Formula, Theory, Remark, Work of adhesion (W_ad) [J m-2]
bilayer TaMn2S3, ML-r2SCAN+rVV10, this method failed a lab check, 0.343
bilayer BiSe2Br2, ML-r2SCAN+rVV10, this method failed a lab check, 0.225
bilayer TaRhTe4, ML-r2SCAN+rVV10, this method failed a lab check, 0.356
bilayer TiNbTe4, ML-r2SCAN+rVV10, this method failed a lab check, 0.371
bilayer HfCoTe2, ML-r2SCAN+rVV10, this method failed a lab check, 0.357
bilayer TaF4, ML-r2SCAN+rVV10, this method failed a lab check, 0.444
bilayer NiI2, ML-r2SCAN+rVV10, this method failed a lab check, 0.228
bilayer MnAs2Se4, ML-r2SCAN+rVV10, this method failed a lab check, 0.307